ML estimates for materials that may not exist (not first-principles results).

## tetragonal Be12AlB4N2 (P4/mmm, no. 123)
ML-r2SCAN meta-GGA results
shear modulus of elasticity: 171 GPa

## orthorhombic AgC4PN4F2 (Pbcm, no. 57)
ML-r2SCAN meta-GGA results
shear modulus of elasticity: 4.81 GPa

## orthorhombic CsSrVS4 (Pnma, no. 62)
ML-r2SCAN+rVV10 results
shear modulus of elasticity: 13.1 GPa

## Sc6Ge2BiTe3 (C2/m)
ML-r2SCAN meta-GGA results
shear modulus of elasticity: 44.3 GPa

## monoclinic Ti5ZnIn2Cu5Ru3 (Pc, no. 7)
ML-r2SCAN meta-GGA results
shear modulus of elasticity: 58 GPa

## La5SnTe5PS (Cm)
ML-r2SCAN+rVV10 results
shear modulus of elasticity: 27.3 GPa

## rhombohedral YZrN2 (R-3m, no. 166)
ML-r2SCAN+rVV10 results
shear modulus of elasticity: 160 GPa

## orthorhombic Sc3IrSi3 (Pnma, no. 62)
ML-r2SCAN meta-GGA results
shear modulus of elasticity: 84 GPa

## monoclinic potassium dititanate (K2Ti2O5) (C2/m, no. 12)
ML-HSE06 hybrid DFT results
shear modulus of elasticity: 31.6 GPa

## orthorhombic Ba2GaFe5Si5At (Pnma, no. 62)
ML-r2SCAN meta-GGA results
shear modulus of elasticity: 37.5 GPa

## Zr3CoNiPdAl3 (P-6)
ML-r2SCAN meta-GGA results
shear modulus of elasticity: 68 GPa

## monoclinic Mg3Zn9Si4P4N20 (P21/c, no. 14)
ML-r2SCAN+rVV10 results
shear modulus of elasticity: 97 GPa